Surrogate-model predictions for real and hypothetical materials (not calculations)

formula	space group	functional	remark	result
amorphous Hf96Ge4 oxynitride with 58% N	-	ML-r2SCAN+rVV10	a learned potential made the glass	mass density 10.0 g/cc
SiO2-Al2O3-SrO glass (25.7 mol% SrO and 17 mol% Al2O3, balance SiO2)	-	ML-HSE06	a learned potential made the glass	estimated gap with tail states 5.5 eV
Mn2Pd4ThSb (10-14)	No. 166	ML-r²SCAN	-	work function 3.8 eV
MgNd2Sc2O7	No. 150	ML-r2SCAN+rVV10	-	E_f -3.7 eV/atom